# Predictions of a model fitted to DFT for materials that may not exist (not first-principles results)

Calculations on amorphous Ca51Cu34Ti15 with ML-r2SCAN (remark: a learned potential made the glass; the modulus is about 15% above a fully relaxed glass's) yield a modulus of elasticity of 27.7 GPa.
Calculations on a-Ti51As30Se19 with ML-r²SCAN+rVV10 (remark: a learned potential made the glass) yield a modulus of elasticity of 90 GPa.